Ca2GaSiN in P21/m was studied in ML-r²SCAN+rVV10, where its lattice contribution to the thermal conductivity at 300 K (directional average, single isotope per element, r2SCAN + BTE) equals 5.0 W/m-K.
Within ML-r²SCAN+rVV10, RbPb3As3 in Pmn21 is found to have a shear modulus of 11.9 GPa.
Li2Cu3Ge(20-25) surface in R-3m was studied in ML-r²SCAN, where its workfunction equals 3.75 eV.
Within ML-HSE06 + spin-orbit coupling, Al0.3125Ga0.6875N/In0.125Al0.875N on Al0.9375Ga0.0625N(10−10) (remark: this method failed a lab check) is found to have a conduction band offset E_c(In0.125Al0.875N) − E_c(Al0.3125Ga0.6875N) of 0.13 eV.